Estimates, from a fitted model

For each compound: ML-estimated band gap [eV]; ML-estimated thermal conductivity [W/(m K)]; ML-estimated formation enthalpy [eV/at.]; ML-estimated shear modulus [GPa]
monoclinic SmNb0.75Ta0.25O4 (C2/c) | 4.6 2.41 -3.46 66
Ba2Sb7HSe14 | 1.2 0.496 -0.55 13.4
Cs0.95FeLi0.05O8S2 | 2.6 2.83 -1.78 24.7
Mn0.34Ge0.06Cu0.3Sr0.3MoO4 | 2.0 1.97 -2.10 30.7
EuI0.75C1.25N2O2 | 2.4 2.95 -1.28 16.6
CuTiRbTe3 | 0.15 0.63 -0.79 15.5
Ag1.435Cu0.615Mn0.98Se4Sn0.99 | 1.2 0.74 -0.43 15.4
LiY0.95Au0.05F4 | 6.1 4.16 -3.93 33.4
FTi2ScO6 | 3.3 2.99 -3.36 71
Nb0.5Hf0.5N0.58O1.42 | 2.5 3.38 -2.77 100
SnTeO5 | 3.3 12.7 -1.42 83
Gd0.97Dy0.03VO4 | 3.8 7.9 -3.16 48.1
BaCu2Ge0.2Si0.8Se4 | 2.3 0.65 -0.90 24.1
Pd0.3Ti0.7Cl4 | 1.8 1.32 -1.42 6.4
Pr0.1Ba0.9MnO3 | 2.2 2.23 -2.61 55
SbMnClO2 | 3.0 1.61 -1.64 22.2
Tb3SiO6Cl | 5.8 2.10 -3.61 57
Sn2Zn2Li5AsSe10 | 1.6 1.42 -0.83 15.4
GaSb0.38As0.62 | 0.8 12.5 -0.33 41.1
SnS0.3Se1.7 | 1.3 3.25 -0.45 19.6
Cu6Nb2P2Se17 | 1.2 1.40 -0.39 15.9
SbPRh | 0.8 14.1 -0.54 88
Pb0.9Sr0.1S (Fm-3m) | 0.8 1.08 -0.67 29.1
SrMnH9O4F3 | 5.1 1.41 -1.68 17.1
LaOB0.4Bi0.6Te2 | 0.68 0.99 -1.61 18.0
Ba3Yb2(AsS4)4 | 2.0 1.04 -1.15 15.2
Ag0.1Cu1.9Se4SnZn | 1.0 2.79 -0.48 24.5
As0.8P0.2 | 0.36 4.69 0.00 24.0
Ba0.96Cu0.04Y2PdO5 (P4/mbm) | 2.3 2.50 -3.02 67
Cu2CsSiO4 | 2.6 1.98 -1.87 25.6
K0.2Ag1.8O | 1.5 1.08 -0.28 12.9
Cd3AsSe4Br | 2.2 0.62 -0.55 13.8